Estimates, from a fitted model

Columns: ML-estimated elastic stiffness constant C12 [GPa]; ML-estimated thermal conductivity [W/(cm K)]; ML-estimated melting point [K]
Mn3RuGe: 86, 0.077, 1400
Rb6LaBr9: 7.6, 0.0059, 910
CeInCo (P-62m): 40.1, 0.034, 1200
cesium zinc trifluoride: 34.0, 0.020, 990
YCo2B2N: 145, 0.22, 1900
Ti0.38V0.62 (Im-3m): 106, 0.16, 1800
Fe2.925Ca0.081Mg0.0621Ni0.0069Al1.9Si3O12: 111, 0.043, 1700
Co12B: 126, 0.36, 1500
Sr0.98Ba0.02Cl2: 18.5, 0.018, 1100
Y9Ge16: 51, 0.10, 1400
Pd0.8Y0.2: 116, 0.46, 1900
Sn0.03Pd0.97: 165, 0.53, 1700
Nb0.8Zr0.2: 121, 0.20, 2200
Sc3Al: 47.3, 0.12, 1600
Ge0.77Sn0.23: 35.8, 0.08, 810
HfMg6MnO10: 98, 0.037, 2100